Surrogate-model predictions (not first-principles results):

formula	space group	method	G-modulus [GPa]
Ho4GaSbS9	Aea2	ML-r2SCAN	32.0